# Estimates from a network trained on simulations for known or invented materials (not calculations)

When the O_N defect in Si3N4 in P6_3/m is calculated with ML-r2SCAN with HSE06 band edges (remark: further charges may be stable), the (+/0) CTL above the VBM is 4.04 eV.
We ran ML-r2SCAN on TaN2 (tantalum nitride) in P2_1/c and found that its predicted band-gap energy is 0.79 eV.
When Ho3Sc2S7 (holmium scandium sulfide) in P-1 is calculated with ML-HSE06 (remark: 4f levels left out), the predicted band-gap energy is 0.23 eV.
When KSc(MnO3)2 in Pnma is calculated with ML-r2SCAN, the CBM effective mass is 1.93 m_e.
When the (100) surface of UO2(ClO4)2 in P-1 is calculated with ML-r2SCAN, the ionization potential (IP) is 8.84 eV.
When P63/mmc TiSe(10-10) on Fm-3m Pd(111) is calculated with ML-r2SCAN+rVV10 (remark: this method failed a lab check), the work of separation W_sep is 2.77 J/m^2.
We ran ML-r2SCAN+rVV10 with HSE06 band edges on the hexagonal MoTe2(0001)/BAs(111)B heterointerface and found that its valence band offset ΔE_v (positive if lower in BAs) is -0.24 eV.
We ran ML-r2SCAN on the (01-12) facet of Rb3BiV2O8 (rubidium bismuth vanadium oxide) in P-3m1 and found that its surface energy is 0.34 J/m^2.
When intermetallic MgNiRhIr in Pmmm is calculated with ML-r2SCAN, the bulk modulus B is 194 GPa.
We ran ML-r2SCAN with HSE06's shift on 44.9Ta2O5·33.3BaO·21.7GeO2 glass (remark: a learned potential made the glass; this method failed a lab check) and found that its predicted optical band gap (Tauc) is 4.91 eV.
When K3GaF6 in Fm-3m is calculated with ML-r2SCAN+rVV10, the CBM effective mass is 0.57 m_e.
When NdCl3·6H2O in P2/c is calculated with ML-r2SCAN+rVV10, the CBM effective mass is 0.49 m_e.
We ran ML-r2SCAN+rVV10 on PbZrS3 in Pnma and found that its CBM effective mass is 0.91 m_e.
We ran ML-r2SCAN+U on NaGeSi2O6 in P-1 (at 300 K) and found that its monoisotopic lattice thermal conductivity is 4.2 W/(m·K).
We ran an ML model of a learned potential on Ge20Te58Se22 glass and found that its density (d) is 5.02 g cm⁻³.
We ran ML-r2SCAN on CaSiF6 in Cccm and found that its CBM effective mass is 0.62 m_e.
We ran ML-r2SCAN on a film of crystalline Os3Tc on a-HfO2 (remark: a learned potential made the glass) and found that its work of adhesion W_ad for rigid separation is 1.85 J/m^2.
We ran ML-r2SCAN on a film of crystalline Mo3W on a-ZrO2 (remark: a learned potential made the glass; this method failed a lab check) and found that its effective work function of the metal on the dielectric is 3.97 eV.
We ran ML-r2SCAN on LiMg2ZnInO5 in P1 and found that its orientation-averaged linear expansion coefficient α(300 K) is 8.9 10⁻⁶/K.
When an isolated Bi impurity in face-centered cubic Rh is calculated with ML-r2SCAN, the dissolution energy from the elemental solute is 0.99 eV.
We ran ML-r2SCAN+D3 on Ga10Sb16Se74 glass (remark: a learned potential made the glass) and found that its energy of formation (E_form) is -0.16 eV atom⁻¹.
We ran ML-r2SCAN+rVV10 on Cs7KSc2TlSb5 in C2 and found that its hole effective mass m_p* is 3.16 m_e.
When the (010) surface of CaZn2Se3 in Cc is calculated with ML-r2SCAN, the surface energy is 0.39 J/m^2.
When Cu2SiTeS2 in Imm2 is calculated with ML-r2SCAN+rVV10, the bulk modulus B is 79 GPa.
We ran ML-HSE06 + spin-orbit coupling on the ZnxCd1−xSe (x = 0.6875)/In0.25Al0.75As0.75P0.25 interface grown on GaAs(001) (remark: this method failed a lab check) and found that its conduction band offset ΔE_c (positive if lower in Zn0.6875Cd0.3125Se) is 0.44 eV.
We ran ML-r2SCAN with HSE06 band edges on Li on Mg's site in MgZrN2 in I41/amd (remark: further charges may be stable) and found that its (+/0) CTL above the VBM is 0.01 eV.
We ran ML-r2SCAN+rVV10 on LiNbO2(0001) with a WC(10-10) overlayer (remark: this method failed a lab check) and found that its work of separation W_sep is 1.30 J/m^2.
When bilayer SnLa2Te4 is calculated with ML-r2SCAN+rVV10 (remark: this method failed a lab check), the ideal work of separation is 0.289 J/m^2.
We ran ML-r2SCAN on amorphous As56Ti22Al22 oxide (remark: a learned potential made the glass) and found that its energy of formation (E_form) is -2.42 eV atom⁻¹.
We ran ML-r2SCAN+rVV10 on monolayer SnS2 on Ti2CCl2 and found that its work of adhesion W_adh for rigid separation is 0.23 J/m^2.
When the SrSnO3/CaxPb1−xHfO3 (x = 0.5) interface grown on PbHfO3(001) is calculated with an ML model of a dielectric-dependent hybrid + spin-orbit coupling (remark: this method failed a lab check), the valence band offset ΔE_v (positive if lower in Ca0.5Pb0.5HfO3) is -1.54 eV.
When Sn5O2(PO4)2 in P-1 is calculated with ML-r2SCANh, the ε(0) is 10.2.